# Learned estimates of DFT results

Crystal & Space group & Functional & Intraband plasma frequency [eV] \\
\hline
Y$_{2}$Cu$_{3}$Au & Fmmm, No. 69 & ML-r2SCAN meta-GGA & 4.85 \\
Hf$_{2}$CoIr & Fm$\bar{3}$m, No. 225 & ML-r2SCAN meta-GGA & 3.97 \\
Zr$_{5}$Ni$_{3}$ & P4/mmm, No. 123 & ML-r2SCAN meta-GGA & 3.82 \\
MgNiSi$_{3}$ & Cmmm, No. 65 & ML-r2SCAN meta-GGA & 4.91 \\
silicon ditelluride & R$\bar{3}$m, No. 166 & ML-r²SCAN+rVV10 & 3.22 \\
ZrInAs & I4/mmm, No. 139 & ML-r²SCAN+rVV10 & 4.47 \\
LaY$_{2}$Sb$_{3}$ & Immm, No. 71 & ML-r²SCAN+rVV10 & 1.75 \\
CoAuNi4 & R-3m & ML-r2SCAN meta-GGA & 6.29 \\
Mg2VRuPtN2 & Amm2 & ML-r2SCAN meta-GGA & 4.27 \\
LiMg4Cd4 & P-3m1 & ML-r2SCAN meta-GGA & 6.51 \\
FeSi$_{3}$Sn$_{15}$Mo$_{2}$ & P$\bar{3}$m1, No. 164 & ML-r2SCAN meta-GGA & 2.30 \\
Ir$_{2}$PdGe & P4/mmm, No. 123 & ML-r2SCAN meta-GGA & 5.17 \\